ML estimates for possibly hypothetical materials (not simulated directly):

ML-r²SCAN with HSE06's shift gives non-crystalline Bi21Nb7.8Si6.7O64.5 (remark: a learned potential made the glass; this method failed a lab check) a predicted Tauc gap energy E_T of 3.77 eV.
ML-r²SCAN with HSE06's shift predicts that non-crystalline Hf22.7Ge7.6Ta2.6O67.1 (remark: a learned potential made the glass; this method failed a lab check) has a predicted Tauc gap energy E_T of 5.18 eV.
ML-r²SCAN with HSE06's shift predicts that non-crystalline ZnSeS (atomic ratio Zn:Se:S = 27:60:13) (remark: a learned potential made the glass; this method failed a lab check) has a predicted Tauc gap energy E_T of 1.59 eV.
ML-r²SCAN with HSE06's shift gives non-crystalline AsTeSe (atomic ratio As:Te:Se = 33:49:18) (remark: a learned potential made the glass; this method failed a lab check) a predicted Tauc gap energy E_T of 0.81 eV.
ML-r²SCAN with HSE06's shift gives amorphous Si64Ti36 oxide (remark: a learned potential made the glass; this method failed a lab check) a predicted Tauc gap energy E_T of 4.73 eV.
ML-r²SCAN with HSE06's shift gives non-crystalline AsSe (atomic ratio As:Se = 4:96) (remark: a learned potential made the glass; this method failed a lab check) a predicted Tauc gap energy E_T of 1.48 eV.
ML-r²SCAN with HSE06's shift predicts that non-crystalline Hf28.6Mg4.5Si1.7O65.2 (remark: a learned potential made the glass; this method failed a lab check) has a predicted Tauc gap energy E_T of 5.58 eV.
ML-r²SCAN with HSE06's shift predicts that amorphous Ta33Ti33Al30Hf4 oxide (remark: a learned potential made the glass; this method failed a lab check) has a predicted Tauc gap energy E_T of 4.33 eV.
ML-r²SCAN with HSE06's shift gives non-crystalline HfSe (atomic ratio Hf:Se = 23:77) (remark: a learned potential made the glass; this method failed a lab check) a predicted Tauc gap energy E_T of 1.79 eV.
ML-r²SCAN with HSE06's shift gives non-crystalline Si26.5Zr6B1O66.5 (remark: a learned potential made the glass; this method failed a lab check) a predicted Tauc gap energy E_T of 6.07 eV.
ML-r²SCAN with HSE06's shift predicts that amorphous La32Zr26Hf23B19 oxide (remark: a learned potential made the glass; this method failed a lab check) has a predicted Tauc gap energy E_T of 5.42 eV.
ML-r²SCAN with HSE06's shift gives non-crystalline GeSeS (atomic ratio Ge:Se:S = 72:23:5) (remark: a learned potential made the glass; this method failed a lab check) a predicted Tauc gap energy E_T of 0.48 eV.
ML-r²SCAN with HSE06's shift predicts that non-crystalline Si30.4B5.8Ca2.7O38.4N22.6 (remark: a learned potential made the glass; this method failed a lab check) has a predicted Tauc gap energy E_T of 5.33 eV.
ML-r²SCAN with HSE06's shift predicts that non-crystalline Ta17.5W6.5Hf4.2O71.8 (remark: a learned potential made the glass; this method failed a lab check) has a predicted Tauc gap energy E_T of 4.26 eV.
ML-r²SCAN with HSE06's shift predicts that amorphous Sn85La15 oxide (remark: a learned potential made the glass; this method failed a lab check) has a predicted Tauc gap energy E_T of 2.66 eV.
ML-r²SCAN with HSE06's shift gives non-crystalline B15.6Lu15.2Ga9.2O60 (remark: a learned potential made the glass; this method failed a lab check) a predicted Tauc gap energy E_T of 5.32 eV.